Learned estimates of DFT results for materials that may not exist (not calculations):

InLa3N4 [Cm, monoclinic], (010)-oriented surface, from the bulk band edges; ML-HSE06; ionization potential: 3.36 eV
AlSb(110) with a ZrC overlayer; ML-r²SCAN; specific interface energy γi: 0.79 J m-2
BaPt4S9 [P321, trigonal], barium interstitial migration, ion charge: 2, path: the easiest; ML-r²SCAN on a learned potential's paths; migration barrier Em: 1.29 eV
AcLaSb6O18 [P21/c]; ML-r²SCAN; E_form: -2.02 eV atom⁻¹
CoPtS2 [P4_2/m, tetragonal], temperature: 300; ML-r²SCAN; average lattice thermal conductivity κL at 300 K without isotope scattering (Boltzmann transport equation, r2SCAN): 24.0 W/mK
Nb5Si4 [P4_12_12, tetragonal], (302)-oriented surface; ML-PBEsol; electron work function: 4.36 eV
Sn1−xGex (x = 0.75)–Si heterointerface, coherently strained to (001)-oriented Si0.03Ge0.97; ML-HSE06 + spin-orbit coupling (remark: this method failed a lab check); Ec(Si) - Ec(Sn0.25Ge0.75): -0.65 eV
Sc2Si2O7 [Fd-3m, cubic], Zr_Sc center, at the allowed chemical potentials that minimize its formation energy; ML-r²SCAN with HSE06 band edges (remark: further charges may be stable); E_form (EF at midgap): -0.21 eV